# Machine-learning estimates for possibly hypothetical materials (not calculations)

[ML-r²SCAN+rVV10] Rb3Np2S7 in Cmmm: estimated Eg = 0.00 eV
[ML-RPBE] Ti3CdB4 in Pmmm, (001) surface: N adsorption energy (RPBE) = -2.59 eV
[ML-r²SCAN+rVV10] film of Pd (111) on W5Si3-type Mo5Si3 (101) (remark: this method failed a lab check): work of separation = 4.38 J m-2
[ML-r2SCAN] Ca3Ni6ZnP2 in R-3m: estimated Eg = 0.00 eV
[ML-r2SCAN] NdN in Fm-3m, (311) surface, from the bulk band edges (remark: 4f levels left out): valence band maximum below the vacuum level = 2.65 eV
[an ML model of a dielectric-dependent hybrid + SOC] Ag0.5K0.5TaO3/CaTiO3 heterostructure, pseudomorphic on NaSbO3(001) (remark: this method failed a lab check): hole barrier from K0.5Ag0.5TaO3 into CaTiO3 = 0.39 eV
[ML-r²SCAN+U] Li2Ni5WO8 in P1: shear elastic modulus = 77 GPa
[ML-r2SCAN] Th5Al2AsN in C2/c: estimated Eg = 0.00 eV
[ML-r²SCAN+rVV10] I41/amd Mo2N (001) grown on F-43m BP (110) (remark: this method failed a lab check): work of separation = 2.55 J m-2
[ML-r²SCAN+rVV10] Ti4CO5 in C2/m: estimated Eg = 0.00 eV
[ML-r2SCAN] Sn solute in hcp Co at 900 K: intergranular segregation free energy = -0.55 eV
[ML-HSE06 with spin-orbit coupling where it matters, over all directions] Rh2SiSe3 in Cc: electron effective mass m* = 0.55 m₀
[ML-r2SCAN] Cs3P6N11 in P4132 (remark: without LO-TO splitting): highest Γ-point phonon frequency = 1283 cm-1
[ML-r2SCAN] CaPd4Ag in P4/mmm: bulk elastic modulus = 118 GPa
[ML-r²SCAN with hybrid band edges] amorphous V0.7La0.3O2.2 on Si (remark: a learned potential made the glass; this method failed a lab check): electron tunneling barrier = 0.54 eV
[ML-r2SCAN] lanthanum gallium oxide in P63cm, Ga–La antisite pair, charge: 0: swap energy ΔE_swap for two nearby atoms = 2.36 eV